* Ba6NiIrRu9O24 (P-6): ML-DFT (r2SCAN) stiffness matrix element C12 93 GPa
* I4/mmm TiAl3(112) on Pm-3m RbCaF3(100): ML-r²SCAN+rVV10 interface dipole 2.55 eV
* AgCrSnS4 (Imma), at 300 K: ML-DFT (r2SCAN) phonon frequency at which cumulative κ_lat reaches 90% of the total 143 cm⁻¹
* C18H24N4O8Se2 (P-1): ML-r²SCAN+rVV10 shifted to the HSE06 gap direct absorption coefficient at 589 nm 0.0 per μm